Estimates for ideal, clean interfaces

ML-r²SCAN+rVV10 run on orthorhombic CoGe2 (111) on a trigonal Ag2BaS2 (0001) substrate (remark: this method failed a lab check: work of separation) finished: work of separation = 1.01 J/m²
ML-r²SCAN+rVV10 run on orthorhombic CoGe2 (110) on a chalcopyrite MgGeAs2 (100) substrate (remark: this method failed a lab check: work of separation) finished: work of separation = 1.96 J/m²
ML-r²SCAN+rVV10 run on Zr (0001) on an Y2Si2O7 (110) (thortveitite structure) substrate (remark: this method failed a lab check: a work of adhesion's change between two substrates) finished: work of separation = 1.68 J/m²
ML-r²SCAN+rVV10 run on orthorhombic Ca2SnO4 (101) on a SiO2 (100) [P4_12_12] substrate finished: work of separation = 2.89 J/m²
ML-r²SCAN+rVV10 run on β-DyH2 (111) on a hexagonal MoTe2 (0001) substrate (remark: this method failed a lab check: work of separation) finished: work of separation = 0.97 J/m²
ML-r²SCAN+rVV10 run on tetragonal ZnGa2Te4 (100) on a cubic BaSnO3 (100) substrate finished: work of separation = 0.41 J/m²
ML-r²SCAN+rVV10 run on cubic ScPt3 (111) on a B1 LaBi (100) substrate finished: work of separation = 2.14 J/m²
ML-r²SCAN+rVV10 run on Y (0001) on a N-terminated TaN (11−21) (ε-TaN structure) substrate (remark: this method has passed no lab check, and failed one on pairs that react) finished: work of separation = 3.8 J/m²